Values estimated by a neural network for possibly hypothetical materials

Calculations on BiNi2NbO6 (No. 146) with ML-r2SCAN+U yield an effective hole mass of 3 m_e. Calculations on RbBiSnS4 (No. 14) with ML-r2SCAN and r2SCAN+rVV10 yield a high-frequency dielectric constant of 6.1. Calculations on a (01-11) slab of Ca2H3Cl (No. 164) with ML-DFT (r2SCAN) yield an ionization potential of 4.1 eV. With ML-r2SCAN+rVV10 with HSE06 band edges, we obtain for the SrZrO3(101) (Pnma)/Ga2AsP(001) (P-4m2) [zincblende (100)] heterojunction a valence band offset (SrZrO3 relative to Ga2AsP) of -2.6 eV.